Calculated results with some random noise added

A gallium–oxygen defect pair (Ga_As–O_As) in zincblende gallium arsenide was studied in approximate HSE06, where its binding energy Eb (energy released on pairing) for Fermi level at the valence band maximum equals 0.32 eV.

Within approximate HSE06, a zirconium–vacancy defect pair (Zr_In–Vac_In) in bixbyite indium oxide (remark: the host may rearrange around Zr_In–v_In(+1)) is found to have an ε(1+/2-) − Ev of 2 eV.

A tellurium–fluorine defect pair (Te_Si–F_i) in c-silicon was studied in approximate HSE06, where its binding energy Eb (energy released on pairing) for Te_Si^•• + F_i′ ⇌ (Te_Si-F_i)^• equals 1.16 eV.

C on O's site next to Sc on Zr's site in monoclinic ZrO2 (P21/c) was studied in approximate HSE06 (remark: C_O–Sc_Zr(+3) has rearranged away from the named sites), where its ε(3+/1+) − Ev equals 2.88 eV.

Interstitial F next to interstitial H in zinc-blende SiGe (F-43m) (an ordered alloy) was studied in approximate HSE06 (remark: F_i can rearrange into a lower defect), where its binding energy Eb (energy released on pairing) for F_i′ + H_i^• ⇌ (F_i-H_i)^× equals 1.19 eV.

Within approximate HSE06, a fluorine–vacancy defect pair (F_O–Vac_Ge) in alpha-quartz germanium dioxide (P3121) (remark: a lower state of F_O–v_Ge(+2) may be missing; F_O–v_Ge can rearrange into a lower defect; v_Ge can rearrange into a lower defect) is found to have a binding energy Eb (energy released on pairing) for F_O^• + Vac_Ge^× + h⁺ ⇌ (F_O-Vac_Ge)^•• of 4.03 eV.

An aluminum–vacancy defect pair (Al_Ga–Vac_Ga) in InGaZnO4 (IGZO) (P2/m) (alloy with ordered site occupancy) was studied in approximate HSE06 (remark: Al_Ga–v_Ga can rearrange into a lower defect; v_Ga(-2) can rearrange into a lower defect; v_Ga can rearrange into a lower defect), where its binding energy Eb (energy released on pairing) for Al_Ga^× + Vac_Ga′′ ⇌ (Al_Ga-Vac_Ga)′′ equals 0.2 eV.

An oxygen vacancy defect in θ-alumina (C2/m) was studied in approximate HSE06, where its Ec − ε(0/1-) equals 0.08 eV.

Interstitial vanadium diffusion in MoS2 (molybdenum disulfide) (P63/mmc) (bulk 2H, q = +2, unpaired electrons: 3) was studied in approximate r²SCAN (remark: r2SCAN's barrier changed by -0.14 eV from the smaller supercell to the larger, so it may not be converged in the cell's size), where its migration barrier within the (0 0 1) plane equals 1.27 eV.

Zr_i migration in GaSb (gallium antimonide) (F-43m) (zinc-blende, q = +2, unpaired electrons: 2) was studied in approximate r²SCAN (remark: If the spin changes on the way, to 0 unpaired electrons, the barrier in r2SCAN could be as low as 1.59 eV), where its migration barrier in all three dimensions equals 1.89 eV.

Within approximate HSE06, a lutetium–copper defect pair (Lu_Hf–Cu_i) in monoclinic hafnium oxide (P21/c) is found to have an ε(0/2-) − Ev of 5.06 eV.

Within approximate HSE06, a beryllium–beryllium defect pair (Be_B–Be_B) in h-boron nitride (P63/mmc) is found to have a donor ionization energy (1+/0) of 5.63 eV.

Within approximate HSE06, Ga on Si's site next to P on Si's site in alpha-quartz SiO2 (P3221) is found to have a binding energy Eb (energy released on pairing) for Fermi level in the middle of the gap of 1.37 eV.

Al on Ga's site next to Cd on Ga's site in wurtzite GaN (P63mc) was studied in approximate HSE06, where its binding energy Eb (energy released on pairing) for neutral defects equals 0.52 eV.

Within approximate HSE06, a gallium–vacancy defect pair (Ga_Si–Vac_C) in 4H-silicon carbide (P63mc) is found to have an ε(1+/0) − Ev of 2.08 eV.

Al on Ge's site next to N on Ge's site in diamond-cubic Ge (Fd-3m) was studied in approximate HSE06, where its binding energy Eb (energy released on pairing) for neutral defects equals 1.86 eV.

Within approximate HSE06, F on O's site next to interstitial H in wurtzite BeO (P63mc) is found to have a binding energy Eb (energy released on pairing) for F_O′ + H_i′ ⇌ (F_O-H_i)′′ of 0.47 eV.

H_i migration in ZnTe (zinc telluride) (F-43m) (zinc-blende, q = +1) was studied in approximate r²SCAN, where its migration barrier in all three dimensions equals 0.42 eV.

Within approximate r²SCAN, Cl_i migration in Si2N2O (disilicon dinitride oxide) (Cmc21) (orthorhombic, q = +1) is found to have a migration barrier along [0 0 1] of 0.83 eV.

A phosphorus–titanium defect pair (P_Si–Ti_Si) in β-silicon nitride was studied in approximate HSE06, where its ε(1+/0) − Ev equals 2.93 eV.

A nitrogen–vacancy defect pair (N_O–Vac_O) in anatase titanium dioxide (I41/amd) was studied in approximate HSE06 (remark: N_O–v_O(+7) may not be converged; a level of N_O–v_O may be missing), where its binding energy Eb (energy released on pairing) for N_O^••••• + Vac_O^•• ⇌ (N_O-Vac_O)^••••••• equals -0.36 eV.

A tin–vacancy defect pair (Sn_Zn–Vac_Zn) in wurtzite zinc oxide was studied in approximate HSE06, where its binding energy Eb (energy released on pairing) for Sn_Zn^•• + Vac_Zn^× ⇌ (Sn_Zn-Vac_Zn)^•• equals 0.98 eV.

The silicon–vacancy pair moving on the carbon sublattice in C (carbon) (Fd-3m) (diamond-cubic, q = -2) was studied in approximate HSE06, where its migration barrier in all three dimensions equals 8.04 eV.

A strontium–yttrium defect pair (Sr_Hf–Y_Hf) in HfZrO4 (HZO) (Pc) (alloy with ordered site occupancy) was studied in approximate HSE06 (remark: the host may rearrange around Sr_Hf–Y_Hf(+2); the host may rearrange around Sr_Hf–Y_Hf(+1)), where its Ec − ε(2+/1+) equals 5.52 eV.

N on O's site next to a vacancy of La in hexagonal La2O3 (P-3m1) was studied in approximate HSE06 (remark: N_O–v_La(+4) may not be converged), where its ε(4+/2+) − Ev equals 1.82 eV.

Within approximate HSE06, C on P's site next to Zn on In's site in zinc-blende InP (F-43m) (remark: C_P–Zn_In(+2) can rearrange into a lower defect; the host may rearrange around C_P–Zn_In(+2)) is found to have a binding energy Eb (energy released on pairing) for C_P′ + Zn_In′ + 4 h⁺ ⇌ (C_P-Zn_In)^•• of 0.67 eV.

Within approximate r²SCAN, Ru_i migration in AlN (aluminum nitride) (P63mc) (wurtzite, q = +2) is found to have a migration barrier within the (0 0 1) plane of 3.05 eV.

Ti_i migration in HfSiO4 (hafnium silicate) (I41/amd) (zircon-type, q = +4) was studied in approximate r²SCAN (remark: r2SCAN's barrier changed by +0.55 eV from the smaller supercell to the larger, so it may not be converged in the cell's size), where its migration barrier along [0 0 1] equals 1.4 eV.

Within approximate HSE06, In on Sn's site next to Sb on Sn's site in rutile SnO2 (P42/mnm) is found to have a binding energy Eb (energy released on pairing) for In_Sn^× + Sb_Sn^• ⇌ (In_Sn-Sb_Sn)^• of 0.4 eV.